Values estimated by a neural network (not simulated directly):

With ML-DFT (r2SCAN), we obtain for largely disordered VPb/amorphous zirconia (remark: a learned potential made the glass) a unrelaxed work of separation of 1.12 J/m².

Calculations on Ir3Zr on amorphous ZrO2 with 2 O/nm² between them with ML-DFT (r2SCAN) (remark: a learned potential made the glass) yield a unrelaxed work of separation of 3.68 J/m².

Calculations on InOs/amorphous zirconia, with 7 O/nm² at the interface with ML-DFT (r2SCAN) (remark: a learned potential made the glass) yield a unrelaxed work of separation of 2.16 J/m².

With ML-DFT (r2SCAN), we obtain for crystalline AlRu/amorphous hafnium silicate (remark: a learned potential made the glass) a unrelaxed work of separation of 1.46 J/m².

With ML-DFT (r2SCAN), we obtain for crystalline HfRu/amorphous zirconia, with 2 O/nm² at the interface (remark: a learned potential made the glass) a unrelaxed work of separation of 4.26 J/m².

Calculations on Pb3In on amorphous HfO2 with ML-DFT (r2SCAN) (remark: a learned potential made the glass) yield a unrelaxed work of separation of 0.30 J/m².

Calculations on CaGa/amorphous hafnium oxide, with 2 O/nm² at the interface with ML-DFT (r2SCAN) (remark: a learned potential made the glass) yield a unrelaxed work of separation of 2.97 J/m².

With ML-DFT (r2SCAN), we obtain for CoSn/amorphous hafnium silicate, with 4.5 O/nm² at the interface (remark: a learned potential made the glass) a unrelaxed work of separation of 1.12 J/m².

With ML-DFT (r2SCAN), we obtain for largely disordered IrTc on amorphous HfO2 with 2 O/nm² between them (remark: a learned potential made the glass) a unrelaxed work of separation of 2.36 J/m².

With ML-DFT (r2SCAN), we obtain for Ga3Hf/amorphous zirconia (remark: a learned potential made the glass) a unrelaxed work of separation of 1.28 J/m².

With ML-DFT (r2SCAN), we obtain for Ta3Pt on amorphous ZrO2 (remark: a learned potential made the glass) a unrelaxed work of separation of 3.63 J/m².

With ML-DFT (r2SCAN), we obtain for manganese monosilicide/amorphous alumina (remark: a learned potential made the glass) a unrelaxed work of separation of 0.97 J/m².